# Approximate values from a learned model for possibly hypothetical materials (not simulated directly)

| crystal | symmetry | system | theory | remark | result |
|---|---|---|---|---|---|
| TlLaSe₂ (thallium lanthanum selenide) | R3̄m, No. 166 | native lanthanum interstitial, optimal growth conditions for forming the defect | ML-r²SCAN+rVV10 with HSE06 band edges | further charges may be stable | formation energy with the Fermi level at midgap 3.69 eV |
| silicon dioxide (SiO₂) | P3₂21, No. 154 | copper at an interstitial site | an ML model of the study of a defect (r²SCAN, against HSE06's band edges) | further charges may be stable | ΔHf of the defect at EF = E_VBM + Eg/2 in its most favorable growth limit 2.25 eV |
| GaTaO4 | C2/m | Ga on Ta's site, in the growth that favours it most | ML-r²SCAN with HSE06 band edges | further charges may be stable | formation energy with the Fermi level at midgap 1.75 eV |
| tribarium silicate (Ba₃SiO₅) | P6₃mc, No. 186 | carbon at an interstitial site | an ML model of the study of a defect (r²SCAN, against HSE06's band edges) | further charges may be stable | ΔHf of the defect at EF = E_VBM + Eg/2 in its most favorable growth limit 3.78 eV |